The following values are all machine-learning estimates of the named functional's results, rather than calculations or measurements. Some random noise has been added.

According to ML-predicted HSE06, the neutral-pair binding energy for the first-neighbour pair formed by the Na-on-Ge substitution and Ni at an interstitial site in SiGe (F-43m) equals about 2.83 eV.
The predicted interstitial-to-cluster binding energy for interstitial Sc attached to a vacancy with three B on neighbouring lattice sites in Si (remark: all defects neutral), using ML-predicted HSE06, is about 4.5 eV.
According to ML-predicted HSE06, the defect binding energy (pair and separate parts all uncharged, positive means bound) for the Ti interstitial and the Pd_Si substitutional defect side by side in silicon equals 1.66 eV.
For the nearest-neighbour configuration of a single Ta atom replacing Ge and Cd at a site normally held by Si in SiGe, we find the ML-predicted HSE06 neutral-state binding energy to be 0.81 eV.
If ML-predicted HSE06 is used for a vacancy whose nearest neighbours include two Be and two As in Si, the resulting cluster binding energy (isolated neutral vacancy and dopants minus the neutral cluster) is 6.7 eV.
ML-predicted HSE06 binding energy (energy released when two neutral defects form a neutral pair) for a pair of adjacent defects in Ge (Fd-3m) comprising an interstitial Ti atom and Cr on the Ge sublattice: 2.5 eV.
For reference, the ML-predicted HSE06 defect-pair binding energy (all species neutral, positive for attraction) for the nearest-neighbour configuration of the Cr interstitial and the Pt interstitial in SiGe, ordered as zinc blende (the real alloy is random) is 0.9 eV.
The entry for Cu at an interstitial site immediately neighbouring interstitial O in germanium records the ML-predicted HSE06 pairing energy (isolated neutral defects minus neutral pair, positive if bound) as 0.7 eV.
In the ML-predicted HSE06 description of the dopant-decorated vacancy SnIn2V in silicon, the total binding energy (fully separated minus clustered, neutral charge states throughout) is 4.3 eV.
